Surrogate-model predictions

HfO2 in Pca21, Ag on Hf's site next to S on O's site; surrogate HSE06 hybrid DFT (remark: shallow levels aren't counted); transition level above valence band (+1/-1) 2.38 eV
rutile GeO2 in P42/mnm, C on Ge's site next to La on Ge's site; ML-HSE06 hybrid DFT (remark: shallow levels aren't counted); transition level above valence band (+1/0) 0.65 eV
ordered Hf₀.₅Zr₀.₅O₂ in Pc, no. 7, (C_Hf–Hᵢ) defect complex, alloy with ordered site occupancy; surrogate HSE06 hybrid DFT (remark: shallow levels aren't counted); transition level above valence band (-3/-5) 5.21 eV
wurtzite BeO, (C_O–Cᵢ) defect complex; ML-HSE06 hybrid DFT (remark: shallow levels aren't counted); transition level above valence band (+4/+3) 0.81 eV
h-BN in P63/mmc, K on B's site next to Nb on B's site; ML-HSE06 hybrid DFT (remark: shallow levels aren't counted); transition level above valence band (-1/-2) 4.31 eV
3C-SiC in F4̄3m, no. 216, (F_Si–S_C) defect complex; ML-HSE06 hybrid DFT (remark: shallow levels aren't counted); transition level above valence band (+1/0) 2.05 eV
bixbyite In₂O₃ in Ia3̄, no. 206, (Ba_In–Mn_In) defect complex; ML-estimated HSE06 hybrid DFT (remark: shallow levels aren't counted); transition level above valence band (+2/+1) 0.11 eV
2H-WS2 in P63/mmc, Mg on W's site next to interstitial Cl; ML-predicted HSE06 hybrid DFT (remark: shallow levels aren't counted); transition level above valence band (0/-1) 0.29 eV
monoclinic ZrO₂, (Ga_Zr–Coᵢ) defect complex; estimated HSE06 hybrid DFT (remark: shallow levels aren't counted); transition level above valence band (+1/0) 2.99 eV
hexagonal La₂O₃, (As_La–V_La) defect complex; surrogate HSE06 hybrid DFT (remark: shallow levels aren't counted); transition level above valence band (-5/-7) 4.87 eV
beta-Ga2O3 in C2/m, La on Ga's site next to Zn on Ga's site; surrogate HSE06 hybrid DFT (remark: shallow levels aren't counted); transition level above valence band (0/-1) 1.19 eV
wurtzite ZnO in P63mc, Sc on Zn's site next to interstitial Cr; estimated HSE06 hybrid DFT (remark: shallow levels aren't counted); transition level above valence band (+2/+1) 1.74 eV
InGaZnO₄ in P2/m, no. 10, (Be_Zn–Si_Ga) defect complex, alloy with ordered site occupancy; ML-predicted HSE06 hybrid DFT (remark: shallow levels aren't counted); transition level above valence band (+2/+1) 0.06 eV
wurtzite GaN in P6₃mc, no. 186, (As_Ga–Gaᵢ) defect complex; surrogate HSE06 hybrid DFT (remark: shallow levels aren't counted); transition level above valence band (+5/+3) 0.6 eV
theta-Al₂O₃, (As_Al–Oᵢ) defect complex; ML-estimated HSE06 hybrid DFT (remark: shallow levels aren't counted); transition level above valence band (+2/0) 1.73 eV
zinc-blende GaP, (Y_Ga–Cᵢ) defect complex; ML-HSE06 hybrid DFT (remark: shallow levels aren't counted); transition level above valence band (-1/-2) 1.72 eV
c-Si, (P_Si–Feᵢ) defect complex; ML-estimated HSE06 hybrid DFT (remark: shallow levels aren't counted); transition level above valence band (+2/+1) 0.28 eV
MgO in Fm-3m, Te on O's site next to interstitial Co; ML-HSE06 hybrid DFT (remark: shallow levels aren't counted); transition level above valence band (+5/+3) 0.41 eV
rutile SnO2 in P42/mnm, Y on Sn's site next to Zn on Sn's site; ML-estimated HSE06 hybrid DFT (remark: shallow levels aren't counted); transition level above valence band (+1/0) 0.41 eV
alpha-quartz SiO2 in P3221, B on Si's site next to Be on Si's site; estimated HSE06 hybrid DFT (remark: shallow levels aren't counted); transition level above valence band (0/-1) 2.23 eV
C in Fd3̄m, no. 227, (O_C–Kᵢ) defect complex; ML-HSE06 hybrid DFT (remark: shallow levels aren't counted); transition level above valence band (0/-1) 3.48 eV
ZB InP, (As_In–Se_P) defect complex; ML-estimated HSE06 hybrid DFT (remark: shallow levels aren't counted); transition level above valence band (+2/+1) 0.02 eV
diamond-cubic Ge in Fd3̄m, no. 227, tin at a substitutional site paired with a vanadium interstitial; surrogate HSE06 hybrid DFT (remark: shallow levels aren't counted); transition level above valence band (+2/+1) 0.25 eV
zinc-blende ZnS in No. 216, boron on the zinc site paired with indium on the zinc site; ML-estimated HSE06 hybrid DFT (remark: shallow levels aren't counted); transition level above valence band (+1/0) 2.7 eV